Estimated by a model fitted to DFT

P63/mmc AlTi4N3(0001) on Pca21 ZrO2(210) by surrogate r2SCAN+rVV10 (remark: this method failed a lab check: work of separation) -> interface separation energy 2.43 J/m^2
orthorhombic RuSb₂(101) with a MoSi2-type TaNi₂(001) overlayer by surrogate r2SCAN+rVV10 (remark: this method failed a lab check: work of separation) -> interface separation energy 3 J/m^2
cubic SrTl(110) with a B2 TbMg(100) overlayer by surrogate r2SCAN+rVV10 -> interface separation energy 1.64 J/m^2
cubic ZrMo₂(111) with a MAX-phase Ti₂AlN(0001) overlayer by surrogate r2SCAN+rVV10 -> interface separation energy 5.17 J/m^2
trigonal GaPO₄(0001) with a cubic TmAu(111) overlayer by surrogate r2SCAN+rVV10 (remark: this method failed a lab check: work of separation) -> interface separation energy 3.33 J/m^2
rhombohedral CdCN₂(112̄0) with a rhombohedral SrCN₂(011̄2) overlayer by surrogate r2SCAN+rVV10 -> interface separation energy 0.98 J/m^2
orthorhombic MgTi₂O₅(023) with a hexagonal V₂AlC(0001) overlayer by surrogate r2SCAN+rVV10 (remark: this method failed a lab check: work of separation) -> interface separation energy 2.46 J/m^2
TiSi₂(010) (C54 type) covered by La(001) by surrogate r2SCAN+rVV10 (remark: this method has passed no lab check, and failed one on pairs that react) -> work of interfacial separation per unit area 2.79 J/m^2